Estimated by a model fitted to DFT

* rhombohedral CuAlO2(01-12) grown on NdB3O6(10-1): surrogate r2SCAN+rVV10 interfacial work of separation 0.9 J m-2
* Nb2GaC(10-10) grown on ThTe(110): surrogate r2SCAN+rVV10 interfacial work of separation 1.7 J m-2
* Pm-3m Ti3AlC(100) on P-3m1 Li2CeP2(0001): surrogate r2SCAN+rVV10 (remark: this method failed a lab check: work of separation) interfacial work of separation 1.4 J m-2
* R-3m LiCoO2(0001) on C2/c BiO2(001): surrogate r2SCAN+rVV10 interfacial work of separation 1.8 J m-2
* AgMg(110)/LaB6(111): surrogate r2SCAN+rVV10 (remark: this method has passed no lab check, and failed one on pairs that react) interfacial work of separation 1.5 J m-2
* CoGa(110) grown on LaCuO2(01-12): surrogate r2SCAN+rVV10 (remark: this method failed a lab check: work of separation) interfacial work of separation 1 J m-2
* AcH2(110) grown on AgAlO2(10-10): surrogate r2SCAN+rVV10 (remark: this method failed a lab check: work of separation) interfacial work of separation 1.6 J m-2
* R-3m Bi2Te3(0001) on R-3m KPrO2(0001): surrogate r2SCAN+rVV10 interfacial work of separation 0.3 J m-2
* PtSi(101) grown on Pd(110): surrogate r2SCAN+rVV10 interfacial work of separation 3.9 J m-2
* RuB2(110) grown on Ti2AlC(0001): surrogate r2SCAN+rVV10 interfacial work of separation 5.6 J m-2
* Ce(001)/ScB2(10−11): surrogate r2SCAN+rVV10 (remark: this method has passed no lab check, and failed one on pairs that react) interfacial work of separation 2.5 J m-2
* I41/amd ThCl4(101) on Fm-3m MgO(100): surrogate r2SCAN+rVV10 interfacial work of separation 0.2 J m-2
* Ca2Pt3O8(0001) grown on SnF3(111): surrogate r2SCAN+rVV10 interfacial work of separation 1.2 J m-2
* F-43m HoAuSn(110) on F-43m ZnS(110): surrogate r2SCAN+rVV10 interfacial work of separation 1.2 J m-2
* Pnma PtSi(101) on P-62m CaAgAs(10-10): surrogate r2SCAN+rVV10 (remark: this method failed a lab check: work of separation) interfacial work of separation 2.1 J m-2
* Ru7B3(0001) grown on hexagonal La(0001): surrogate r2SCAN+rVV10 interfacial work of separation 4.3 J m-2
* P63/mmc K3Sb(10-11) on P63/mmc K3Bi(10-11): surrogate r2SCAN+rVV10 interfacial work of separation 0.6 J m-2
* Cmcm SrSn(001) on Fm-3m GdSb(100): surrogate r2SCAN+rVV10 interfacial work of separation 1.1 J m-2
* B13C2(0001) grown on ZrB2(0001): surrogate r2SCAN+rVV10 interfacial work of separation 5.5 J m-2
* Nb4N5(001) grown on HfRu(100): surrogate r2SCAN+rVV10 interfacial work of separation 4 J m-2
* P6/mmm NbAu2(10-10) on Fm-3m Au(100): surrogate r2SCAN+rVV10 interfacial work of separation 3.9 J m-2
* HfC(100) grown on Ag2SiO3(001): surrogate r2SCAN+rVV10 (remark: this method failed a lab check: work of separation) interfacial work of separation 1.8 J m-2
* Im-3m Fe(110) on F-43m GaAs(110): surrogate r2SCAN+rVV10 (remark: this method failed a lab check: work of separation) interfacial work of separation 2.3 J m-2
* Pnma Bi2S3(100) on Pnma MoO3(100): surrogate r2SCAN+rVV10 interfacial work of separation 0.2 J m-2